Values estimated by a neural network.

AlAs/Al0.125Ga0.875As0.1875Sb0.8125 on GaAs(001) by ML-HSE06+SOC (remark: this method failed a lab check) -> CBM of Al0.125Ga0.875As0.1875Sb0.8125 relative to AlAs 0.14 eV
junction between GaN and In0.0625Al0.625Ga0.3125N, strained to AlN (0001) by ML-HSE06+SOC (remark: this method failed a lab check) -> CBM of In0.0625Al0.625Ga0.3125N relative to GaN 0.49 eV